crystal & symmetry & functional & result \\
\hline
MgRb₂O₂ & P1̄ & ML-r²SCANh & electronic dielectric constant 2.78 \\
LuBiO4 & I41/a & ML-hybrid DFT (HSE06) & electronic dielectric constant 5.09 \\
NbBa₂O₃N & Cmcm & ML-hybrid DFT (HSE06) & electronic dielectric constant 5.38 \\
Sn₂CuLiS₃ & Cm & ML-hybrid DFT (HSE06) & electronic dielectric constant 9.4 \\
MoBaSbO₆ & P312 & ML-r²SCANh & electronic dielectric constant 3.80 \\
Sc₂BTe₂P₂Rh₃S₁₁ & P1̄ & ML-DFT (r2SCAN) & r2SCAN high-frequency relative permittivity 8.01 \\
Sc3SbTe6 & C2/m & ML-DFT (r2SCAN) & electronic dielectric constant 13.4 \\
AlSr₂SbO₆ & I4/m & ML-r²SCANh & electronic dielectric constant 3.60 \\
Sr3GeTeN4 & C2/m & ML-DFT (r2SCAN) & r2SCAN high-frequency relative permittivity 5.82 \\
BaYBTiO₆ & Cm & ML-DFT (r2SCAN) & r2SCAN high-frequency relative permittivity 4.20 \\
MgHg3S4 & P-43m & ML-r²SCAN and r²SCAN+rVV10 & electronic dielectric constant 7.15 \\
Fe₁₁Gd₅O₂₄ & P1 & ML-r²SCAN and HSE06 & electronic dielectric constant 5.05 \\
Hf₃Si₄Ge₂N₁₂ & C2 & ML-DFT (r2SCAN) & r2SCAN high-frequency relative permittivity 5.69 \\
InPO4 & Imma & ML-hybrid DFT (HSE06) & electronic dielectric constant 2.87 \\
MnTe₇Pt₈O₃₂ & P1 & ML-DFT (r2SCAN) & r2SCAN high-frequency relative permittivity 6.97 \\
Zn₄B₆O₁₃ & I4̄3m & ML-r²SCAN+U and PBEsol+U & electronic dielectric constant 3.31 \\
RhLaSeO₆ & P3̄1c & ML-DFT (r2SCAN) & electronic dielectric constant 4.92 \\
CuRuF6 & P-1 & ML-hybrid DFT (HSE06) & electronic dielectric constant 2.95 \\
Rb3MgMn2F9 & P-3m1 & ML-PBEsol+U & electronic dielectric constant 2.37 \\
NaCdVO4 & Cmcm & ML-DFT (r2SCAN) & electronic dielectric constant 3.67 \\
Sr2CaMgTe4 & P-1 & ML-hybrid DFT (HSE06) & electronic dielectric constant 5.79 \\
acetamide (C₂H₅NO) & R3c & ML-DFT (r2SCAN) & r2SCAN high-frequency relative permittivity 2.35 \\
K₂PtS₆H₆ & P3̄ & ML-DFT (r2SCAN) & r2SCAN high-frequency relative permittivity 4.02 \\
Li₂Ge₂Te₃ & Cm & ML-DFT (r2SCAN) & electronic dielectric constant 15.5 \\
Sr₄SF₆ & P6₃mc & ML-hybrid DFT (HSE06) & electronic dielectric constant 2.59 \\
Rb5Na2ErHfO7 & P-1 & ML-DFT (r2SCAN) & r2SCAN high-frequency relative permittivity 2.99 \\
H₂₈C₃₅O₉ & P1̄ & ML-hybrid DFT (HSE06) & electronic dielectric constant 2.93 \\
CaCeO3 & R-3 & ML-DFT (r2SCAN) & r2SCAN high-frequency relative permittivity 4.31 \\
GeO(SeO4) & C2/c & ML-DFT (r2SCAN) & electronic dielectric constant 3.39 \\
CuLi₂AsS₄ & P3 & ML-DFT (r2SCAN) & r2SCAN high-frequency relative permittivity 5.86 \\
PtS₂ (platinum disulphide) & R3̄m & ML-hybrid DFT (HSE06) & electronic dielectric constant 10.1 \\
Hf2ZrO6 & P42/mnm & ML-r²SCANh & electronic dielectric constant 4.21 \\